# A fitted model's guesses for known or invented materials (not calculations)

ML-r²SCAN run on U4Ta2Ga3Pt9 [R-3m] finished: absorption of a small sphere in water (400 to 700 nm) = 13.7 μm²/μm³
ML-r²SCAN run on Au2ZnAl6 [Immm] finished: absorption of a small sphere in water (400 to 700 nm) = 9.6 μm²/μm³
ML-r²SCAN run on Er12Os7 [P-3] finished: absorption of a small sphere in water (400 to 700 nm) = 12.6 μm²/μm³
ML-r2SCAN+U run on LaY₂InO [P4/mmm, tetragonal] finished: absorption of a small sphere in water (400 to 700 nm) = 20.4 μm²/μm³
ML-r²SCAN run on Sc₂Si₆Ge₄Pd [Pm3̄n, cubic] finished: absorption of a small sphere in water (400 to 700 nm) = 10.4 μm²/μm³
ML-r²SCAN run on VCrGe₃ [P6₃/mmc, hexagonal] finished: absorption of a small sphere in water (400 to 700 nm) = 8.92 μm²/μm³
ML-r²SCAN run on Nb3Zr2 [Cmcm] finished: absorption of a small sphere in water (400 to 700 nm) = 13.5 μm²/μm³
ML-r²SCAN run on La₂CuGe₃In₄ [P4̄m2, tetragonal] finished: absorption of a small sphere in water (400 to 700 nm) = 12.6 μm²/μm³